ML-r2SCAN with hybrid band edges predicts that 4H-SiC covered by a-Zr$_{0.7}$Be$_{0.3}$O$_{1.7}$ (remark: a learned potential made the glass; this method failed a lab check) has a conduction band offset (Zr$_{0.7}$Be$_{0.3}$O$_{1.7}$ relative to 4H-SiC) of 0.54 eV. ML-r2SCAN predicts that a WNi$_4$ contact to cadmium telluride (110) has an interfacial energy per unit area (γ$_{int}$) of 1.25 J/m². ML-r2SCAN+U gives ordered Zn$_{0.1}$Mg$_{0.9}$O (space group #2) a predicted band-gap energy of 4.63 eV. ML-r2SCAN gives crystalline MoTa/a-Al$_2$O$_3$ (remark: a learned potential made the glass) a W$_{sep}$ (unrelaxed) of 2.73 J/m².